Q: What does ML-hybrid DFT (HSE06) give for orthorhombic FrKMoH7 (#65)?
A: The optical dielectric constant is 3.14.

Q: What does ML-HSE06, on the structure from r2SCAN+U give for tetragonal Fe2Cr2O9 (#82)?
A: The optical dielectric constant is 4.14.

Q: What does ML-r2SCAN+U give for monoclinic Ga2PoF8 (#12)?
A: The optical dielectric constant is 2.87.

Q: What does ML-DFT (r2SCAN) give for rhombohedral YGaSe3 (#160)?
A: The r2SCAN electronic dielectric constant is 6.94.